{"compound": "orthorhombic Fe₆CoPd₅", "space_group": "Immm", "method": "ML-r²SCAN", "reflectivity at 650 nm [%]": 61.5}
{"compound": "Ba2LaRh", "space_group": "P4/nmm", "method": "ML-r²SCAN", "reflectivity at 650 nm [%]": 48.9}
{"compound": "monoclinic La₄Co₂In₅", "space_group": "P2/m", "method": "ML-r²SCAN", "reflectivity at 650 nm [%]": 58.0}
{"compound": "orthorhombic Y₄Au₃Ge", "space_group": "Pmm2", "method": "ML-r²SCAN", "reflectivity at 650 nm [%]": 55.0}
{"compound": "tetragonal Y₃Zn₂Fe₁₃Sn₃", "space_group": "P4/nmm", "method": "ML-r²SCAN", "reflectivity at 650 nm [%]": 56.0}
{"compound": "orthorhombic CaPt₂Sn", "space_group": "Cmcm", "method": "ML-r²SCAN", "reflectivity at 650 nm [%]": 57.8}
{"compound": "Li4Ru3Ga", "space_group": "Pmm2", "method": "ML-r²SCAN", "reflectivity at 650 nm [%]": 61.1}
{"compound": "trigonal Ta₈Sb₂TeN₄O", "space_group": "P-3m1", "method": "ML-r²SCAN", "reflectivity at 650 nm [%]": 59.6}
{"compound": "rhombohedral Hf₂₉BiSb₂₁As₇", "space_group": "R-3m", "method": "ML-r²SCAN", "reflectivity at 650 nm [%]": 49.4}
{"compound": "monoclinic Au₂GaP₂", "space_group": "C2/m", "method": "ML-r²SCAN", "reflectivity at 650 nm [%]": 44.9}
{"compound": "tetragonal TiCo₄", "space_group": "I4/m", "method": "ML-r²SCAN", "reflectivity at 650 nm [%]": 58.3}
{"compound": "orthorhombic YRh₂Sn₃", "space_group": "Cmcm", "method": "ML-r²SCAN", "reflectivity at 650 nm [%]": 51.6}
{"compound": "tetragonal GdAgGa₂Al₄", "space_group": "P4/mmm", "method": "ML-r²SCAN", "reflectivity at 650 nm [%]": 55.8}
{"compound": "orthorhombic Sr₃Y₂P₄", "space_group": "Immm", "method": "ML-r²SCAN", "reflectivity at 650 nm [%]": 30.5}
{"compound": "orthorhombic La₄CdInSn₈Ru₂", "space_group": "Pmmm", "method": "ML-r²SCAN", "reflectivity at 650 nm [%]": 55.4}
{"compound": "LaGaBiSb", "space_group": "C2221", "method": "ML-r2SCAN+rVV10", "reflectivity at 650 nm [%]": 50.0}